Estimated by a model fitted to DFT

Calculations on a complex of Hf incorporated on the Si sublattice and P incorporated on the Si sublattice in disilicon dinitride oxide in Cmc2₁, #36 with estimated DFT-HSE06 yield a pair binding energy (positive if bound) for neutral pair from neutral constituents of 0.82 eV.
With ML-DFT-HSE06, we obtain for a complex of Al incorporated on the Si sublattice and As incorporated on the Zr sublattice in zirconium silicate in I4₁/amd, #141 a pair binding energy (positive if bound) for (Al_Si-As_Zr)′′ from Al_Si′ + As_Zr′ of -0.03 eV.
With surrogate DFT-HSE06, we obtain for a complex of Na incorporated on the Al sublattice and W incorporated on the Al sublattice in wurtzite aluminum nitride a pair binding energy (positive if bound) for (Na_Al-W_Al)′ from Na_Al′′ + W_Al• of 1.26 eV.
With ML-predicted DFT-HSE06, we obtain for a complex of a Zn-on-Ga antisite and K in an interstitial position in IGZO in P2/m, #10 (an ordered alloy) a pair binding energy (positive if bound) for neutral pair from neutral constituents of 2.94 eV.
Calculations on a complex of La incorporated on the Hf sublattice and Na in an interstitial position in polar orthorhombic hafnium oxide in Pca2₁, #29 with estimated DFT-HSE06 yield a pair binding energy (positive if bound) for Fermi energy at the conduction band edge of 0.34 eV.
Calculations on a complex of Cl incorporated on the P sublattice and Nb incorporated on the In sublattice in zinc-blende indium phosphide with ML-DFT-HSE06 yield a pair binding energy (positive if bound) for neutral pair from neutral constituents of 0.72 eV.
Calculations on a complex of F incorporated on the O sublattice and Sb incorporated on the Al sublattice in corundum (alumina) with ML-estimated DFT-HSE06 yield a pair binding energy (positive if bound) for (F_O-Sb_Al)′′′ from F_O′ + Sb_Al′′ of 2.6 eV.
With ML-DFT-HSE06, we obtain for a complex of Al incorporated on the Zn sublattice and Cr in an interstitial position in zinc-blende ZnS in F4̄3m, #216 a pair binding energy (positive if bound) for (Al_Zn-Crᵢ)• from Al_Zn• + Crᵢ× of 0.23 eV.